Rough figures, taken from calculations and perturbed at random.

Approximate HSE06 + spin-orbit coupling segregation energy from the bulk for Al for Si in the film (site 7, with 7 Ti and 3 Si as neighbours) at a contact of amorphous Ti0.50Si0.50 on Si, sample 6: about -1.3 eV.
At the approximate r²SCAN (Ansatz, on VASP's structure) level, the segregation energy from the bulk for the Sb-on-Si defect in atomic layer 4 (site 1, next to 4 Si atoms) of the Si/amorphous Pt0.50Si0.50 junction, sample 1 is -0.80 eV.
System: Ga for Si in the film (site 1, with 2 Ti and 4 Si as neighbours) at a contact of amorphous Ti0.50Si0.50 on Si, sample 6; functional: approximate r²SCAN (VASP, relaxed); segregation energy from the bulk: about -0.80 eV.
Result for Sb in a void of the film (site 2, with 4 Zr and 5 Si as neighbours) at a contact of amorphous Zr0.50Si0.50 on Si, sample 2, approximate HSE06 + spin-orbit coupling level, segregation energy from the bulk: -1.46 eV.
Using approximate HSE06 + spin-orbit coupling, we find that the segregation energy from the bulk for the Al-on-Si defect in atomic layer 4 (site 1, next to 4 Si atoms) of the Si/amorphous Mo0.33Si0.67 junction, sample 1 is -0.6 eV.
Method: approximate r²SCAN (VASP, relaxed); property: segregation energy from the bulk; structure: Sb for Si in plane 1 (site 1, with 3 Ti, 2 Ge and 1 Si as neighbours) at a contact of amorphous Ti0.62(Si,Ge)0.38 on Si0.5Ge0.5, sample 3; value: -1.41 eV.
Modelling P for Si in plane 2 (site 1, with 4 Si as neighbours) at a contact of amorphous Co0.50Si0.50 on Si, sample 2 with approximate HSE06 (VASP, unrelaxed, k points: 2), one finds that the segregation energy from the bulk is -1.36 eV.
